Predictions of a model fitted to DFT for known or invented materials (not simulated directly).

Mg4Rh7Ge6 (Im-3m) by ML-r2SCAN meta-GGA => C_abs/V of a small sphere in water (700–1350 nm) 5.28 μm²/μm³
CaCo2NiSb4 (C2221) by ML-r2SCAN meta-GGA => magnetization 0.023 T
Pt5Y3 (Pnma) by ML-r2SCAN+rVV10 => total magnetic moment per atom 0.000 μB/atom
V5Ni5Bi4Pd7Pt4 (P4/mmm) by ML-r2SCAN meta-GGA => maximum magnetic moment on an individual atom 1.59 μ_B
Cu24Al7Pb (Imm2) by ML-r2SCAN meta-GGA => lattice vibrational free energy at 100 K 29.3 meV atom⁻¹
RbLiBaCl4 (P21/m) by ML-r2SCAN+rVV10 => estimated minimum direct band gap 5.64 eV
EuIr2B2 (Fddd) by ML-r2SCAN meta-GGA => Im(ε) at 633 nm 10.5
Pr2Nd2ZrHgF18 (P-1) by ML-r2SCAN meta-GGA => me* (DOS) 1.36 mₑ